Surrogate-model predictions

We ran ML-estimated r2SCAN+rVV10 on trigonal BaMg2Sb2 (0001) on ilmenite-type CaSnO3 (0001) and found that its work of separation is 1.15 J/m². When bcc Cs (100) on hexagonal Hf (0001) is calculated with ML-estimated r2SCAN+rVV10, the work of separation is 0.98 J/m². When R-3m RbNdSe2(10-14) on Cmc21 Si2N2O(010) is calculated with ML-estimated r2SCAN+rVV10, the work of separation is 1.61 J/m². We ran ML-estimated r2SCAN+rVV10 on C15 YNi2 (110) on orthorhombic V3B4 (001) and found that its work of separation is 4.38 J/m².